Surrogate-model predictions

ML-estimated HSE06 predicts that interstitial H next to interstitial Ni in monoclinic HfO2 has a neutral binding energy of 1.55 eV.
ML-estimated HSE06 gives a vacancy of N next to interstitial Be in α-GaN a complex binding energy for total charge +3 of -0.49 eV.